# Approximate values from a learned model for possibly hypothetical materials

We ran ML-r²SCAN on the (1 1 0) face of pyrochlore In₂Ir₂O₇ and found that its surface energy is 1.67 J/m². When the (1 2 -1) face of Ba₃GeSe₄ in Pm is calculated with ML-r2SCAN+rVV10, the ionization potential is 4.04 eV. We ran ML-r2SCAN with HSE06 band edges on the point defect F_O in IGZO (ZnInGaO₄) in Cmcm (remark: further charges may be stable) and found that its transition level above valence band (+1/0) is 2.69 eV. When Ba₆Ga₃Si₆Ge₂Pt in Cm is calculated with ML-r²SCAN, the predicted band gap is 0.00 eV.